amorphous Zr83La9Si8 oxide
functional: ML-r2SCAN+rVV10
remark: a learned potential made the glass
Young's modulus: 127 GPa

amorphous Si76H16N8 at 2.346 g/cm³
functional: ML-r2SCAN+rVV10
remark: a learned potential made the glass
Young's modulus: 109 GPa

amorphous Si75Sr25 oxynitride with 31% N
functional: ML-r2SCAN+rVV10
remark: a learned potential made the glass
Young's modulus: 92 GPa

melt-quenched amorphous Ge0.76B0.24O1.081N0.533
functional: ML-r2SCAN+rVV10
remark: a learned potential made the glass
Young's modulus: 74 GPa